Na8OBr3Cl3 in No. 166; ML-r2SCAN+rVV10 shifted to the HSE06 gap; ideal solar cell efficiency for a 0.5 μm thick absorber with direct absorption only 0.0 %
Ba2MgAsP in No. 36; ML-r2SCAN+rVV10 shifted to the HSE06 gap; ideal solar cell efficiency for a 0.5 μm thick absorber with direct absorption only 23.4 %
C4Ag6O2N2 in Pc; ML-r2SCAN+rVV10 shifted to the HSE06 gap; ideal solar cell efficiency for a 0.5 μm thick absorber with direct absorption only 8.2 %
CuGaAl2O5 in No. 12; ML-r2SCAN shifted to the HSE06 gap; ideal solar cell efficiency for a 0.5 μm thick absorber with direct absorption only 0.0 %